Estimated by a model fitted to DFT

With ML-estimated HSE06, we obtain for a nearest-neighbor pair of an extra, interstitial O atom and F replacing an O atom in alpha-Al2O3 (R-3c) a binding energy (Fermi level at the conduction band's bottom) of 1.06 eV.
Calculations on Al on Zr's site next to B on Hf's site in Hf0.5Zr0.5O2 in hafnia's polar orthorhombic form, with Hf and Zr in alternate (001) planes with ML-HSE06 yield a binding energy (positive if they attract) (Al_Zr(0) + B_Hf(+1) → Al_Zr–B_Hf(+1)) of 1.24 eV.
Calculations on a complex of Cl substituting for O and substitutional Se on the O sublattice in rutile GeO2 with ML-predicted HSE06 yield a reaction energy gain for Cl_O(+1) + Se_O(0) → Cl_O–Se_O(+1) of 0.2 eV.
With ML-HSE06, we obtain for titanium replacing a hafnium atom beside lutetium on the hafnium site in polar orthorhombic HfO2 a binding energy (attraction positive) for Lu_Hf(-1) + Ti_Hf(-1) → Lu_Hf–Ti_Hf(-2) of -0.11 eV.
With ML-estimated HSE06, we obtain for the Cd_In-Co_i complex in zinc-blende InP a charge-conserving binding energy for Cd_In(-1) + Co_i(+2) → Cd_In–Co_i(+1) of 0.82 eV.
Calculations on substitutional Ge on the Ga site as a nearest neighbour of Hf on the In sublattice in crystalline InGaZnO4, with Ga and Zn ordered in rows with surrogate HSE06 yield an energy lowering upon pairing, Ge_Ga(+1) + Hf_In(+1) → Ge_Ga–Hf_In(+2) of -0.2 eV.
Calculations on Fe at a site normally held by Al and the Mg-on-Al substitution on neighbouring sites in wurtzite AlN (P63mc) with ML-HSE06 yield a complex binding energy, Fe_Al(+1) + Mg_Al(0) → Fe_Al–Mg_Al(+1) of 0.25 eV.
Calculations on an extra Be atom between lattice sites as a nearest neighbour of P on the La sublattice in rhombohedral LaAlO3 (R-3c) with ML-HSE06 yield a binding energy (positive if they attract) (P_La(0) + Be_i(+2) → P_La–Be_i(+2)) of 1.53 eV.
Calculations on a complex of yttrium in place of one boron atom and the boron vacancy in zinc-blende BN with ML-HSE06 yield a binding energy for Y_B(0) + v_B(-3) → Y_B–v_B(-3) of 1.58 eV.
Calculations on B on Y's site next to interstitial Co in cubic Y2O3 (Ia-3) with ML-estimated HSE06 yield a binding energy of the complex formed via B_Y(-1) + Co_i(-1) → B_Y–Co_i(-2) of 1.6 eV.
Calculations on the nearest-neighbour pair of I on the O sublattice and substitutional Nb on the Mg site in rock-salt MgO with ML-HSE06 yield a neutral-state association energy of 1.17 eV.
With ML-predicted HSE06, we obtain for the As-on-Zn substitution with one Sn atom in place of a host Zn atom as its nearest neighbour in wurtzite ZnO (P63mc) a fixed-charge binding energy (q = +5) of -2.3 eV.
With ML-HSE06, we obtain for Al on the In sublattice adjacent to F at an interstitial site in CuAu-type InGaAs2 (an ordered alloy) a binding energy (positive if they attract) (Al_In(0) + F_i(+1) → Al_In–F_i(+1)) of 0.25 eV.
With ML-estimated HSE06, we obtain for cobalt replacing a carbon atom next to interstitial carbon in 4H-SiC (P63mc) a binding energy of the pair in charge state +3 of 1.34 eV.
Calculations on the Se_Si-Co_i pair in diamond cubic Si (Fd-3m) with estimated HSE06 yield a pair binding energy at total charge +1 of 0.56 eV.
With estimated HSE06, we obtain for Ta occupying one In site directly beside N on the O sublattice in c-In2O3 a binding energy (positive if they attract) (N_O(+3) + Ta_In(+2) → N_O–Ta_In(+5)) of -1.76 eV.